Machine-learning estimates, not calculations

{"compound": "polar orthorhombic HfO2", "space_group": "Pca21", "system": "C on Hf's site next to interstitial F", "method": "ML-HSE06", "remark": "shallow levels aren't counted", "position of the +1/0 level above the VBM [eV]": 1.03}
{"compound": "diamond cubic Si", "system": "nearest-neighbour pair of one W atom in place of a host Si atom and a single O interstitial", "method": "ML-estimated HSE06", "remark": "shallow levels aren't counted", "+2/+1 level relative to the VBM [eV]": 0.62}